Q: What does ML-r2SCAN with HSE06 band edges give for N on O's site in Ca6SnO8 (Fm-3m) (remark: further charges may be stable)?
A: The ε(+1/0) − Ev is 1.3 eV.

Q: What does ML-r2SCAN give for arsenic dissolved at low concentration in face-centered cubic gold?
A: The solution energy referenced to the solute's elemental chemical potential is 0.9 eV.

Task: estimate the ML-r2SCAN+rVV10 result for NaTl2LaCl6 (P21/c).
Answer: hole effective mass mh* 3.0 m_e

Q: What does ML-r2SCAN give for AlP(001) contacted by PtPb4?
A: The interface energy E_int is 0.9 J m-2.

Task: estimate the ML-r2SCAN result for YTi2Ni2Ru3 (P3) (remark: without LO-TO splitting).
Answer: ω_max(Γ) 305 1/cm

Q: What does ML-r2SCAN give for BiCo on amorphous HfO2 (remark: a learned potential made the glass)?
A: The unrelaxed Wad is 0.1 J m-2.

Q: What does ML-r2SCAN+rVV10 give for Fr3Bi2SbSe6 (P21) (remark: without LO-TO splitting)?
A: The ω_max(Γ) is 208 1/cm.

Q: What does ML-r2SCAN+rVV10 give for Ru2LiSn (Fm-3m)?
A: The bulk modulus is 181 GPa.

Task: estimate the ML-r2SCAN result for the (031) facet of Na2Pt8Si (Amm2).
Answer: specific surface energy 1.4 J m-2

Q: What does ML-r2SCAN give for CdZnTe2(110) contacted by WGe2?
A: The interface energy E_int is 1.3 J m-2.

Q: What does ML-r2SCAN+rVV10 give for K2VTe2Se (C2/m)?
A: The electron effective mass m* is 2.8 m_e.

Task: estimate the ML-r2SCAN+rVV10 with HSE06 band edges result for a CaO(100) (Fm-3m)/BaCu2O2(100) (I41/amd) heterostructure.
Answer: Ev(CaO) - Ev(BaCu2O2) -1.2 eV

Q: What does ML-r2SCAN give for the (001) facet of PtZr3 (Pmmn)?
A: The work function is 3.8 eV.

Q: What does ML-HSE06, on the structure from r2SCAN+U give for BiFeMoO5 (Cm)?
A: The high-frequency dielectric constant is 6.4.

Task: estimate the ML-HSE06+SOC result for the Ga0.3125In0.6875As/MgTe0.3125Se0.6875 interface, (001) orientation, at the in-plane lattice constant of GaSb (remark: this method failed a lab check).
Answer: Ev(In0.6875Ga0.3125As) - Ev(MgSe0.6875Te0.3125) 1.2 eV

Task: estimate the ML-r2SCAN result for the (110) facet of SiPdAl2 (Cmme).
Answer: work function 4.4 eV